Estimated by a model fitted to DFT

According to ML-predicted r2SCAN+rVV10, tetragonal ZrS (001) deposited on cubic Cu3TaS4 (110) (remark: this method failed a lab check: work of separation) has a work of separation of 0.6 J/m^2.
According to ML-predicted r2SCAN+rVV10, fcc Cu (110) deposited on hexagonal NbAu2 (10-11) has a work of separation of 3.1 J/m^2.
According to ML-predicted r2SCAN+rVV10, orthorhombic PdGe (101) deposited on cubic Mg2Sn (111) (remark: this method failed a lab check: work of separation) has a work of separation of 1.6 J/m^2.
According to ML-predicted r2SCAN+rVV10, orthorhombic AuSn4 (001) deposited on orthorhombic BaZnOS (110) (remark: this method failed a lab check: work of separation) has a work of separation of 0.9 J/m^2.